| formula | symmetry | theory | result |
|---|---|---|---|
| WFe$_{4}$B$_{2}$P | I4/mcm, #140 | ML-r²SCAN | total DOS at the Fermi energy calculated with SOC 0.568 per eV per atom |
| YAlCO | Cmmm, #65 | ML-r²SCAN | electronic part of the polarisability (α$_{el}$) 8.1 Å³ per formula unit |